These calculated values have been blurred a little, so none is exact.

For the 2D heterostructure HfNBr/phosphorene, we find the approximate r2SCAN+rVV10 with HSE06 band edges electron barrier from the lower sheet into the upper to be about -0.39 eV.
This section concerns Ga substituting for Si in plane 3 (site 1, 4 Si neighbors) at the a-Co0.50Si0.50/Si interface, sample 3, whose segregation energy from the bulk in approximate r2SCAN (Ansatz, unrelaxed) is about -0.28 eV.
Note on a S substitutional on O in beta-gallium sesquioxide (C2/m, monoclinic): transition level above valence band (+2/0) with approximate PBE0 is 1.94 eV.
Question: For Tl in place of Ge at the interface of GaAs on Ge(110) (1.46×10¹⁴ per cm²), what is the segregation energy (from the interior of Ge) in approximate DFT (r2SCAN)? Answer: about -0.14 eV.
Approximate hybrid DFT (HSE06) puts the transition level above valence band (+1/-1) for a Si substitutional on Hf complexed with a N substitutional on O in o-hafnium(IV) oxide (Pca2_1, orthorhombic) at about 2.5 eV.
The value we adopt for the approximate r2SCAN+rVV10 with HSE06 band edges conduction offset (film less substrate) of cubic CsCl(110) with a cubic GeTe(110) overlayer is about -3.61 eV.
Result for the 2D heterostructure SbI3/GeBi2Te4 (remark: this method failed a lab check: barrier for holes), approximate r2SCAN+rVV10 with HSE06 band edges level, hole barrier from the lower sheet into the upper: about 1.18 eV.
With approximate r2SCAN+rVV10, the work of separation for YB6(111) with a Cu3Au(111) overlayer is about 1.57 J/m².
With the approximate hybrid DFT (HSE06) functional, the transition level below conduction band (+2/+1) for a nitrogen–boron divacancy in h-boron nitride (remark: the host may rearrange around v_B–v_N(+2); the host may rearrange around v_B–v_N(+1)) works out to 4.95 eV.
The energy relative to the main interface site (as an interstitial, in the interface) obtained with approximate DFT (r2SCAN) for H as an interstitial at the interface of In0.25Ga0.75As on GaAs(001) (1.56×10¹⁴ per cm²) is about -0.02 eV.
Question: For O migration by the interstitial mechanism in Ge (Fd-3m, diamond-cubic, charge 0) (remark: At the highest saddle the closed shell isn't the lowest electronic state), what is the migration barrier (in all three dimensions) in approximate hybrid DFT (HSE06)? Answer: 2.34 eV.
Within approximate DFT (r2SCAN), the binding energy (positive if they attract) (Mg_Zr(-2) + Ta_Zr(+1) → Mg_Zr–Ta_Zr(-1)) for a Ta substitutional on Zr complexed with a Mg substitutional on Zr in monoclinic zirconium(IV) oxide (P2_1/c, monoclinic) comes to about 0.14 eV.
Property: valence offset (film less substrate); system: P63/mmc Na3As(10-11) on P-62m SrP(10-10); approximate r2SCAN+rVV10 with HSE06 band edges value: about -0.44 eV.
With approximate DFT (r2SCAN), the binding energy (positive if they attract) (Al_Si(-1) + Mg_Si(0) → Al_Si–Mg_Si(-1)) for a Mg substitutional on Si complexed with an Al substitutional on Si in α-quartz silicon(IV) oxide (remark: the host may rearrange around Mg_Si(0)) is 0.59 eV.
The approximate hybrid DFT (HSE06) value of the transition level above valence band (+2/+1) for a C substitutional on B complexed with a C substitutional on B in h-boron nitride is 1.89 eV.
The predicted electron barrier for diamond(110) with a Ta overlayer (remark: this method failed its lab check), using approximate r2SCAN with HSE06 band edges, is about 4.1 eV.
For the migration barrier (in all three dimensions) for the S–vacancy pair moving on the As sublattice in zinc-blende gallium monoarsenide (q=-2), the approximate hybrid DFT (HSE06) value is about 2.9 eV.
